Estimates, from a fitted model

Columns: ML-estimated thermal conductivity κ [W/(m K)]; ML-estimated formation energy [eV/atom]; ML-estimated bulk modulus [GPa]; ML-estimated Debye temperature θ_D [K]
Fe2O18ScW3Y3, 2.6 -2.80 155 432
CoSbSe, 6.3 -0.37 112 371
Im-3 GdRh4Sb12, 3.5 -0.46 97 252
Ia-3d B5Gd3O12, 6.6 -3.26 172 622
CuIrOSe, 3.6 -0.47 122 211
CaEu2Mn4Sb6Sn, 1.1 -0.60 42.8 213
CFeNb, 13 -0.41 246 518
Br0.02Cl1.98O4, 2.4 0.01 10.7 193
SeF4 (selenium tetrafluoride), 1.3 -1.68 10.8 184
LaOTeZn, 2.5 -2.17 61 229
Sb4Se7Sr, 0.73 -0.56 38.5 193
BiMgRb, 2.6 -0.56 22.8 187
RuSi2, 17 -0.50 199 600
ClCs3Se4, 0.42 -1.21 12.4 121
CdCl (cadmium monochloride), 1.3 -0.98 23.1 160
As12Co4La, 4.2 -0.41 120 405